According to ML-r2SCAN, Ca₂₄Ru₅MoO₃₆ (P1̄) has an E(lowest non-FM order) − E(FM) of -1 meV per magnetic atom.